Values estimated by a neural network for possibly hypothetical materials.

orthorhombic Na2S5(110) covered by cubic InP(110)
functional: ML-r²SCAN+rVV10
remark: this method failed a lab check
separation work: 0.48 J/m^2

strontium molybdenum nitride SrMoN2 [#187]
functional: ML-hybrid DFT (HSE06)
predicted band gap: 0.11 eV

barium zinc arsenide BaZn2As4 [#5]
functional: ML-r²SCAN+rVV10
modulus of rigidity (G): 26.3 GPa

Y5Au2Bi intermetallic [#140], (001) surface
functional: ML-r²SCAN+rVV10
workfunction: 3.71 eV